Machine-learning estimates, not calculations

An arsenic–gallium defect pair (AsGe–GaO) in tetragonal germanium dioxide was studied in ML-predicted HSE (remark: shallow levels aren't counted), where its (4+/2+) thermodynamic transition level above the valence band edge equals 1.46 eV.
Ba on Zn's site next to interstitial vanadium (V, which isn't a vacancy) in InGaZnO4 (space group P2/m) (an ordered alloy) was studied in ML-estimated HSE (remark: shallow levels aren't counted), where its (3+/2+) thermodynamic transition level above the valence band edge equals 1.78 eV.